# Neural-network predictions for possibly hypothetical materials (not first-principles results)

Formula	Symmetry	Method	Result
KSrHfAgBr8	P-1	ML-DFT-r2SCAN	zone-center wavenumber νLO of the highest longitudinal mode 217 1/cm
Cs2ZnSbH	P21/m	ML-r2SCAN+rVV10 shifted to the HSE06 gap	static refractive index n(0) 2.41
TiNi4P2	P42/mnm	ML-DFT-r2SCAN	interband part of Im ε(ω) at a photon energy of 0.75 eV 53
CaLaPdZn	Amm2	ML-DFT-r2SCAN	633 nm reflectance 60.7 %